Task: estimate the ML-r2SCAN with HSE06 band edges result for a substitutional bromine impurity at the oxygen site (Br(O)) in benitoite-type BaO9Si4 (remark: further charges may be stable).
Answer: donor level (0/+1) above E_v 4.66 eV

Task: estimate the ML-r2SCAN with HSE06's shift result for Ga21In11Ge3S65 glass (at.%) (remark: a learned potential made the glass; this method failed a lab check).
Answer: predicted Tauc optical gap 2.27 eV

Task: estimate the ML model of a dielectric-dependent hybrid+SOC result for a LaY0.5Ga0.5O3/LaSc0.75Al0.25O3 heterostructure grown on BiSc0.5In0.5O3(001) (remark: this method failed a lab check).
Answer: valence band step from LaAl0.25Sc0.75O3 to LaGa0.5Y0.5O3 -0.06 eV

Task: estimate the ML-r2SCAN result for Cs2HO3P (Pnma, orthorhombic).
Answer: hole effective mass m_p* 6.9 m₀

Q: What does ML-r2SCAN give for CuO6Se2Zn (P21/c, monoclinic)?
A: The hole effective mass m_p* is 8.9 m₀.

Task: estimate the ML-r2SCAN+rVV10 result for amorphous La52Y48 oxide (remark: a learned potential made the glass).
Answer: per-atom formation energy -3.72 eV per atom

Task: estimate the ML-r2SCAN result for CsNi3Zn2V2O10Cl (C2).
Answer: m_e* 10.0 m₀

Task: estimate the ML-r2SCAN result for Ge/Ga site exchange in Cu4GaGe3 (Pmmm, orthorhombic) (charge: 0).
Answer: antisite pair formation energy (nearby sites) 0.03 eV

Task: estimate the ML-r2SCAN result for a neutral vacancy on the selenium sublattice (V(Se)) in AlBiSe (P3m1, trigonal) (under selenium-rich conditions).
Answer: formation enthalpy 3.23 eV

Q: What does ML-HSE06+SOC give for Al0.5Ga0.5As/Si on Si0.75Ge0.25(001) (remark: this method failed a lab check)?
A: The valence band step from Si to Al0.5Ga0.5As is 0.15 eV.

Q: What does ML-RPBE give for the (011) surface of CsTi2Se4 (Imma)?
A: The E_ads(H) from RPBE is 0.50 eV.

Q: What does ML-r2SCAN give for a neutral Pb vacancy in Pb2OBrF (Cmme) (Pb-rich)?
A: The formation enthalpy is 4.67 eV.

Q: What does ML-r2SCAN give for a (10-1)-oriented surface of As4Ga4SZn (Cm, monoclinic)?
A: The surface energy per unit area is 0.65 J/m².

Q: What does ML-r2SCAN+rVV10 with HSE06 band edges give for the Ga (010)–1L-PdS2 interface (remark: this method failed a lab check)?
A: The E_c − E_F at the interface is 0.63 eV.

Task: estimate the ML-r2SCAN+rVV10 result for AgK3Se2 (R-3c, rhombohedral).
Answer: m_e* 0.40 m₀

Q: What does ML-r2SCAN give for Ge and Sn on each other's sites in Zn2SnGeP4 (I-4) (charge: 0)?
A: The antisite pair formation energy (nearby sites) is 0.03 eV.

Task: estimate the ML-r2SCAN+rVV10 with HSE06 band edges result for monolayer InSe on Fe(110) (remark: this method failed a lab check).
Answer: E_c − E_F at the interface 0.65 eV

Task: estimate the ML-PBEsol result for FN2Nb2S (Cmmm, orthorhombic).
Answer: formation energy from the elements -1.43 eV per atom

Q: What does ML-r2SCAN+rVV10 give for P-3m1 HfTe2(0001) on Pnma LaLuO3(100) (remark: this method failed a lab check)?
A: The ideal work of separation is 0.35 J/m².

Task: estimate the ML-r2SCAN result for LaYSn (I4/mmm).
Answer: plasma energy ħω_p 2.10 eV

Task: estimate the ML-r2SCAN result for non-crystalline Hf56Ni44 (at.%) (remark: a learned potential made the glass).
Answer: mass density (ρ) 12.67 g/cc

Task: estimate the ML-HSE06 result for Cs5F6Tl (C2/m, monoclinic).
Answer: predicted bandgap 6.02 eV

Task: estimate the ML-r2SCAN+rVV10 with HSE06 band edges result for an orthorhombic FeP2 (001)/cubic ZnS (110) stack.
Answer: valence band step from ZnS to FeP2 0.93 eV

Q: What does ML-r2SCAN+rVV10 give for Bi3CsI6Te2 (R-3m, rhombohedral)?
A: The predicted bandgap is 1.65 eV.